Compound	Space group	Functional	Remark	Result
cubic CaSO4	P213	ML-r2SCAN	-	estimated E_g 6.72 eV
amorphous As85Ca15 oxide	-	ML-r2SCAN with HSE06's shift	a learned potential made the glass; this method failed a lab check	estimated Tauc band gap 4.37 eV